Formula  Symmetry  System  Method  Remark  Result
Ge/SiGe (Ge content 87.5%) interface, strained to Al0.9375Ga0.0625As (001)  -  -  ML-HSE06 + spin-orbit coupling  this method failed a lab check  valence band offset ΔE_v (positive if lower in Si0.125Ge0.875) 0.09 eV
RbCu3Te2  C2/m, #12  -  ML-DFT (r2SCAN)  without LO-TO splitting  highest Γ-point phonon frequency 181 1/cm
LiZn2BO4  P4/nnc  temperature: 300  ML-DFT (r2SCAN)  -  average lattice thermal conductivity κ_L at room temperature without isotope scattering (Boltzmann transport equation, r2SCAN) 14.7 W/mK
TiCu6Ge2O12  Fddd, #70  (110) face, from the bulk band edges  ML-hybrid DFT (HSE06)  -  valence band maximum below the vacuum level 7.64 eV
MgIn2GeN4  Pmn21  -  ML-HSE06+D3  -  formation energy per atom -0.34 eV/atom
TaV2Sb  P42/mmc, #131  (100) face  ML-DFT (r2SCAN)  -  surface energy per unit area 2.20 J m-2
Ti4C2ON  R-3m, #166  (11-23) face  ML-DFT (r2SCAN)  -  surface energy per unit area 1.76 J m-2
monolayer PtS2 in contact with Cd(10-10)  -  -  ML-r2SCAN+rVV10 with HSE06 band edges  this method failed a lab check  Φ_Bn 0.72 eV
CaHfO3/BaSnO3 on PbZr0.25Sn0.75O3(001)  -  -  an ML model of a dielectric-dependent hybrid + spin-orbit coupling  this method failed a lab check  valence band offset ΔE_v (positive if lower in BaSnO3) 0.22 eV
Tl3ErO4  P2/c, #13  (110) face  ML-DFT (r2SCAN)  4f levels left out  valence band maximum below the vacuum level 4.98 eV
non-crystalline 71SiO2–29Y2O3 (mol%)  -  -  ML-r2SCAN+rVV10  a learned potential made the glass  energy of formation ΔE_f -3.39 eV/atom
P63/mmc Zr(10-11) on P-4m2 Si3Ge(112) [diamond structure (110)]  -  -  ML-r2SCAN+rVV10 with HSE06 band edges  this method failed a lab check  Φ_Bn 0.33 eV
Pt2GaSrSe8  C2/m, #12  -  ML-r2SCAN+D4  -  predicted band gap E_g 0.00 eV
Sr3Si5  Cmcm, #63  (111) face  ML-DFT (r2SCAN)  -  work function 2.46 eV
ordered Ba0.5Sr0.5InSiN3  P21/m, #11  -  ML-r2SCAN+rVV10  -  formation energy per atom -0.98 eV/atom
Pd6AuZn  Fm-3m  (211) surface  ML-DFT (r2SCAN)  -  work function 4.89 eV